formula	symmetry	functional	shear modulus [GPa]
Ba2ZnGa	P21/m	ML-r2SCAN	9.3
Ta2MoO7	R3c	ML-r2SCAN	86
Ni4Sb2O9	P63/mmc, No. 194	ML-r2SCAN	75
MnCo4	I4/mmm, No. 139	ML-r2SCAN	108
LaY2GaO6	Pna21	ML-r2SCAN	62
Cs4BaF6	P4/mmm, No. 123	ML-r2SCAN	10.5
Rb2CdSnTe4	I-42m, No. 121	ML-r2SCAN	10.5
CsRbZr2Ta6N10	P1	ML-r2SCAN	87
Mg4Ta2O9	Pbcn	ML-r2SCAN+U	83
Ba2MgIr4Ge4	Cmcm	ML-r2SCAN+rVV10	50
La4YBiV6O24	I-4m2, No. 119	ML-r2SCAN	37.8
Ca3AuGe3	C2/m, No. 12	ML-r2SCAN	40.8
CaLa2Co2	Cmmm, No. 65	ML-r2SCAN	14.6
Fr3RhCl6	C2/m, No. 12	ML-r2SCAN+rVV10	6.7
Rb2Cd(SeO3)2	R-3m, No. 166	ML-r2SCAN	21.5
YMg2InGe	I4mm	ML-r2SCAN	28.6
InMo4O10	Pmn21, No. 31	ML-r2SCAN+U	73
Ba4In2Te2Se5	P4/mbm, No. 127	ML-r2SCAN+rVV10	19.3
NaFeSnO4	Pmc21, No. 26	ML-r2SCAN+U+rVV10	75
LaY3Zn3Ge6N14	Pnma	ML-r2SCAN	84
TlCo2O4	P21/m	ML-r2SCAN	39.6
YAg4AsP2	P4/mmm, No. 123	ML-r2SCAN	26.1
CeMnSi2	P-1, No. 2	ML-r2SCAN	62
MgGa4FeAu16	P4/n, No. 85	ML-r2SCAN	18.6
La3SnN	P63/mmc	ML-PBEsol	30.3
SrMg4As3	P4/mmm, No. 123	ML-PBEsol	24.3
Y6Te5Se	C2/m, No. 12	ML-r2SCAN	30.7
Ni18Ge9SbPd6	P4/m	ML-r2SCAN	55
Cu4MoO5	P4212	ML-r2SCAN	22.2
Ca2S3O8	P63mc	ML-r2SCAN+U	15.4
La4Al2Os12Pd3Rh36	P1	ML-r2SCAN	102
Ti6Nb5Au	Immm, No. 71	ML-PBEsol	30.7